Rough figures, taken from calculations and perturbed at random

approximate HSE06 predicts that substitutional Ca on the Hf site with a single S atom replacing O as its nearest neighbour in monoclinic HfO2 has a E(+2/0) − E_VBM of 1.72 eV.

approximate HSE06 gives the O vacancy next to an empty Al lattice site in α-Al2O3 [R-3c] (remark: v_Al can rearrange into a lower defect) a binding energy (positive if they attract) (Fermi level at mid-gap) of 3.38 eV.

approximate HSE06 gives Mg on Al's site next to Zn on Al's site in wurtzite AlN [P63mc] a binding energy evaluated at mid-gap of -0.77 eV.

approximate HSE06 predicts that a complex of the V_Ga defect and the Mg_Ga substitutional defect at nearest-neighbour separation in zinc-blende GaAs (remark: Mg_Ga–v_Ga(0) can rearrange into a lower defect; the host may rearrange around Mg_Ga–v_Ga(0); Mg_Ga–v_Ga can rearrange into a lower defect) has a thermodynamic 0/-2 level above the valence band of 0.17 eV.

approximate HSE06 gives Mg on Zn's site next to interstitial O in crystalline InGaZnO4, with Ga and Zn ordered in rows a defect-pair binding energy for Mg_Zn(0) + O_i(+1) + h⁺ → Mg_Zn–O_i(+2) of 0.06 eV.

approximate HSE06 gives Fe on Ga's site next to Si on Ga's site in wurtzite GaN [P63mc] a complex binding energy for total charge +1 of 0.01 eV.

approximate r2SCAN predicts that Mg(i)^+2 in BeO (wurtzite) (remark: In r2SCAN a form with the displaced host atom further from the guest, or the host further rearranged, lies up to 0.2 eV below the lowest compact form) has an activation energy for migration (within the (0 0 1) plane) of 0.83 eV.

approximate HSE06 predicts that a nearest-neighbor pair of an O interstitial and a Si vacancy in β-Si3N4 (remark: v_Si–O_i can rearrange into a lower defect; v_Si can rearrange into a lower defect) has a binding energy (positive if they attract) (v_Si(-2) + O_i(-1) → v_Si–O_i(-3)) of 1.41 eV.

approximate HSE06 gives the O vacancy directly beside the V_O defect in rutile SnO2 (remark: v_O–v_O(+4) may not be converged) an energy of the +4/+2 transition above the valence band top of 1.41 eV.

approximate HSE06 predicts that Al on Ga's site next to S on O's site in beta-Ga2O3 has an energy of the +2/0 transition above the valence band top of 1.81 eV.

approximate HSE06 gives the nearest-neighbour pair of substitutional O on the C site and substitutional B on the C site in 4H-SiC [P63mc] a thermodynamic +1/0 level above the valence band of 2.77 eV.

approximate HSE06 predicts that a N_O substitution next to Sr substituting for Hf in HfZrO4 [Pc] (an ordered alloy) has a binding energy (attraction positive) for N_O(+1) + Sr_Hf(-2) → N_O–Sr_Hf(-1) of 0.79 eV.

approximate r2SCAN gives Mn on interstitial sites [+3] in bixbyite In2O3 (unpaired electrons: 4) (remark: r2SCAN's barrier changed by +0.40 eV from the smaller supercell to the larger, so it may not be converged in the cell's size) an activation energy for migration (in all three dimensions) of 0.93 eV.

approximate HSE06 gives the N_O substitutional defect immediately neighbouring N on the O sublattice in cubic Sc2O3 [Ia-3] a binding energy evaluated at mid-gap of 0.66 eV.

approximate HSE06 gives a vacancy on the carbon site next to interstitial hydrogen in diamond (C) an energy released by the reaction v_C(0) + H_i(0) → v_C–H_i(0) of 6.19 eV.

approximate HSE06 gives B on Si's site next to F on O's site in orthorhombic Si2N2O (remark: B_Si–F_O(-2) is lower with its parts further apart; the host may rearrange around B_Si–F_O(-2)) an energy lowering upon pairing, B_Si(-1) + F_O(-1) → B_Si–F_O(-2) of -1.44 eV.

approximate HSE06 predicts that the first-neighbour pair formed by a single Ge atom replacing Si and a vacancy on the O sublattice in alpha-quartz SiO2 has a fixed-charge binding energy (q = 0) of 0.99 eV.

approximate HSE06 predicts that Si on La's site next to a vacancy of O in hexagonal La2O3 [P-3m1] (remark: a level of v_O(-1) may be missing) has a pair binding energy at total charge -2 of 0.67 eV.

approximate HSE06 gives F substituting for O next to H at an interstitial site in tetragonal SrTiO3 (remark: sensitive to the host's soft mode; the perfect host can distort, which the reference lacks) a binding energy in the neutral charge state of 0.14 eV.

approximate HSE06 predicts that a complex of substitutional In on the Zn sublattice and Sn at a Zn site in wurtzite ZnO has a ε(+2/+1) above the valence band maximum of 2.2 eV.

approximate HSE06 predicts that P on Si's site next to Zn on Si's site in silicon has a binding energy of the neutral pair of 1.43 eV.

approximate HSE06 gives the Sb_Si substitutional defect and the P-on-Ge substitution on neighbouring sites in zinc-blende SiGe (an ordered alloy) a neutral binding energy of 0.49 eV.

approximate r2SCAN predicts that La_Ge with a neighbouring V_Ge [-5] in rutile GeO2 has a long-range migration barrier (along [0 0 1]) of 2.87 eV.

approximate HSE06 gives the nearest-neighbour configuration of the Nb-on-Zr substitution and a single Ca atom replacing Zr in monoclinic ZrO2 [P21/c] (remark: the host may rearrange around Ca_Zr–Nb_Zr(+1); the host may rearrange around Ca_Zr(0)) a binding energy (attraction positive) for Ca_Zr(0) + Nb_Zr(+1) → Ca_Zr–Nb_Zr(+1) of 0.32 eV.

approximate HSE06 gives Ga on Ti's site next to Nb on Ti's site in rutile TiO2 (remark: sensitive to the host's soft mode) an energy of the +1/0 transition above the valence band top of 0.58 eV.

approximate r2SCAN predicts that the interstitial Zr atom in charge state +2 in garnet Y3Al5O12 (remark: At the highest saddle the closed shell isn't the lowest electronic state; If the spin changes on the way, to 2 unpaired electrons, the barrier in r2SCAN could be as low as 1.94 eV; If the spin changes on the way, to 2 unpaired electrons, the barrier in HSE06 could be as low as 2.12 eV) has a hopping barrier for long-range diffusion (in all three dimensions) of 2.74 eV.

approximate HSE06 predicts that a S_P substitution paired with a vacant gallium site in zinc-blende GaP (remark: v_Ga can rearrange into a lower defect) has a charge-neutral pair binding energy of 2.75 eV.

approximate HSE06 predicts that a vacancy on the Ca site next to a V_F vacancy in fluorite CaF2 (remark: the host may rearrange around v_Ca–v_F(+2); a lower state of v_Ca–v_F(+2) may be missing; the host may rearrange around v_Ca(+1); a lower state of v_Ca(+1) may be missing) has a binding energy for v_Ca(+1) + v_F(+1) → v_Ca–v_F(+2) of -0.06 eV.

approximate HSE06 predicts that Ge atom at an interstitial site in the 0 charge state in BN (zinc-blende) has a migration barrier (in all three dimensions) of 6.47 eV.

approximate HSE06 gives Sn on In's site next to Sn on In's site in zinc-blende InP [F-43m] a complex binding energy, Sn_In(+1) + Sn_In(+1) → Sn_In–Sn_In(+2) of -0.38 eV.